Ca2CeP4Th [P2/m]
functional: ML-r²SCAN+rVV10
estimated VBM–CBM gap: 0.7 eV

PaTaP2 [Pnma], (121) surface
functional: ML-r2SCAN
work function φ: 3.9 eV

Pm-3m ZrRh3(111) on Fm-3m Li2O(111)
functional: ML-r²SCAN+rVV10
remark: this method failed a lab check
work of interfacial separation: 0.9 J m-2

BaPdS2 [Cmcm]
functional: ML-r2SCAN
compression modulus: 46 GPa

amorphous Ni45Nb46Mo9
functional: ML-r2SCAN
remark: a learned potential made the glass
ΔEf: 0.0 eV/atom

FeNTi2 (010) surface [Cmcm]
functional: ML-r2SCAN
γ_surf: 2.0 J m-2

crystalline Ag3Ti/HfO2
functional: ML-r2SCAN
remark: a learned potential made the glass
unrelaxed W_sep: 2.3 J m-2

amorphous Y50Sc29Hf21 oxide
functional: ML-r2SCAN
remark: a learned potential made the glass
total dielectric constant (electronic + ionic): 20

Fm-3m CaS(100) on P-3m1 La2O3(0001)
functional: ML-r²SCAN+rVV10
remark: this method failed a lab check
work of interfacial separation: 0.8 J m-2

RuAl on InP(110)
functional: ML-r2SCAN
interfacial energy per unit area (γ_int): 0.8 J m-2

GaPO4 [Imma]
functional: ML-r2SCAN
estimated VBM–CBM gap: 4.4 eV

ZnGeS2 [P3m1]
functional: ML-r²SCANh
estimated VBM–CBM gap: 2.2 eV